ML estimates for real and hypothetical materials:

| crystal | space group | case | method | remark | result |
|---|---|---|---|---|---|
| monoclinic Co3Ni7 | #12 | - | ML-r2SCAN meta-GGA | - | formation energy per atom including spin-orbit coupling -0.02 eV per atom |
| monoclinic La2MnNi2 | #12 | - | ML-r2SCAN meta-GGA | - | Weiss constant θ -108 K |
| orthorhombic MgPdSn4 | #63 | - | ML-r2SCAN meta-GGA | - | r.m.s. Fermi speed 7.82 ×10⁵ m/s |
| YV2Ga2Ni2 | Pbam | - | ML-r2SCAN meta-GGA | - | phonon free energy at 100 K 31.2 meV/atom |
| tetragonal Hf2CoPt8 | #123 | - | ML-r2SCAN meta-GGA | - | average imaginary part of the interband relative permittivity (800–2500 nm) 29.8 |
| hexagonal BaFe2Zn9 | #191 | - | ML-r2SCAN meta-GGA | - | first-moment Debye temperature 270 K |
| LiTl(100)/Mo2N(101) | - | - | ML-r²SCAN+rVV10 | - | interfacial contact potential -0.38 eV |
| triclinic CsSnSe3 | #2 | - | ML-r²SCAN+rVV10 shifted to the HSE06 gap | - | refractive index in the long-wavelength limit 2.44 |
| monoclinic K2ThSe3 | #12 | - | ML-r²SCAN+rVV10 shifted to the HSE06 gap | - | α_dir(589 nm) 0.0 per μm |
| (010) orthorhombic Bi4GeO8 surface | #62 | from the bulk band edges | ML-HSE06 hybrid DFT | - | CBM depth below vacuum 2.87 eV |
| RbNaMg2Si4O10Cl2 | C2/m | at 300 K | ML-r2SCAN meta-GGA | - | median free path ℓ of the phonons that carry heat 8.0 nm |
| Ni4Ag3Li2 | C2/m | - | ML-r2SCAN meta-GGA | - | small-sphere absorption in water over the 400–700 nm range 20.2 μm²/μm³ |
| CsHF2 | I4/mcm | H vacancy, in the growth that favours it most | ML-r²SCAN with HSE06 band edges | further charges may be stable | defect formation energy at the valence band maximum (q = +1) 0.03 eV |
| La3RuSb4 | P-3m1 | - | ML-r²SCAN+rVV10 | - | mass density 6.97 g/cm³ |
| trigonal La5Y15Ni3Ir9 | #156 | - | ML-r2SCAN meta-GGA | - | r.m.s. Fermi speed 2.42 ×10⁵ m/s |
| monoclinic NaCuO2 | #14 | - | ML-r²SCAN+U | - | phonon free energy at 600 K -53 meV/atom |